ML estimates for possibly hypothetical materials (not calculations).

At the ML-r2SCAN+rVV10 level, amorphous N51Nb49 oxide (remark: a learned potential made the glass) shows an energy of formation from the elements of -2.15 eV/atom.
At the ML-r2SCAN+rVV10 level, amorphous MgSe (atomic ratio Mg:Se = 14:86) (remark: a learned potential made the glass) shows an energy of formation from the elements of -0.18 eV/atom.
At the ML-r2SCAN+rVV10 level, amorphous Ca7Se54S39 (remark: a learned potential made the glass) shows an energy of formation from the elements of -0.04 eV/atom.
According to ML-r2SCAN+rVV10, amorphous Si30.7Zr6.3O40.9N22 (remark: a learned potential made the glass) has an energy of formation from the elements of -2.31 eV/atom.